# Surrogate-model predictions for materials that may not exist (not first-principles results)

We ran ML-DFT (r2SCAN) on GeTaS3 [Pnma] and found that its bulk modulus K is 25.2 GPa.

We ran ML-r²SCAN, quasi-harmonic to first order on orthorhombic Ge1 Ni2 [Immm] and found that its direction-averaged linear expansion coefficient αL(300 K) computed with the r2SCAN functional is 13.4 ppm/°C.

When the V_F defect in hexagonal ScF3 (scandium trifluoride) [P-62c] is calculated with ML-DD-RSH-CAM (remark: further charges may be stable), the E(0/+) - E_VBM is 8.97 eV.

When Ba2Y2Se5 [Fm-3m] is calculated with ML-DFT (r2SCAN), the r2SCAN-calculated ε_inf is 5.62.